Values estimated by a neural network for possibly hypothetical materials (not simulated directly)

[ML-HSE06] Sr6V9Cu22Bi2O5 in P21: predicted band gap Eg = 0.00 eV
[ML-DD-r²SCANH with spin-orbit coupling] scandium gallium oxide (ScGaO3) in P63/mmc: predicted band gap Eg = 5.80 eV
[ML-HSE06] C14H14O3S in P-1: predicted band gap Eg = 4.08 eV
[ML-HSE06] strontium zinc silicide (Sr5Zn19Si12) in P-62m: predicted band gap Eg = 0.00 eV
[ML-HSE06+D3] Hf3TaSe2S2 in Fmm2: predicted band gap Eg = 0.00 eV
[ML-HSE06] strontium yttrium chloride (Sr3YCl3) in Pm-3m: predicted band gap Eg = 0.00 eV
[ML-HSE06] ruthenium tantalum oxide (Ru2TaO6) in P-31m: predicted band gap Eg = 0.04 eV
[ML-HSE06] barium iron germanide (Ba3Fe8Ge) in R3m: predicted band gap Eg = 0.00 eV
[ML-HSE06] RbAl2GaTh3Te3 in Cm: predicted band gap Eg = 0.00 eV
[ML-HSE06] rubidium tin telluride (Rb4SnTe4) in P42/nmc: predicted band gap Eg = 2.03 eV
[ML-GW (G₀W₀@r²SCAN)] calcium tungsten nitride (Ca3WN4) in Pmn21: predicted band gap Eg = 4.22 eV
[ML-HSE06] Rb3(O2)F2 in Immm: predicted band gap Eg = 2.61 eV
[ML-HSE06] gold aluminum bismuth antimonide (AuAl15Bi8Sb8) in C2: predicted band gap Eg = 0.17 eV
[ML-HSE06] magnesium cobalt selenide (Mg3CoSe4) in I-42m: predicted band gap Eg = 3.28 eV
[ML-HSE06] CIrSi3 in P-4c2: predicted band gap Eg = 0.00 eV
[ML-HSE06] tin zirconium platinum phosphide (Sn2ZrPt4P4) in Pm: predicted band gap Eg = 0.00 eV
[ML-HSEsol] Cs5AsSe4F2 in Amm2: predicted band gap Eg = 2.46 eV
[ML-HSE06] Ag11GeAs5 in Cm: predicted band gap Eg = 0.00 eV
[ML-HSE06] rubidium strontium fluoride (Rb6SrF8) in Fm-3m: predicted band gap Eg = 7.51 eV
[ML-HSE06] Pd(AsF6)2 in P-1: predicted band gap Eg = 4.23 eV
[ML-HSE06] La5V3O7S6 in Pmmn: predicted band gap Eg = 0.87 eV
[ML-HSE06] K7TlSbS4F23 in P1: predicted band gap Eg = 4.36 eV
[ML-HSE06] Sc5PtGa4 in Pmm2: predicted band gap Eg = 0.00 eV
[ML-HSE06] C3O3W in P63/mcm: predicted band gap Eg = 2.42 eV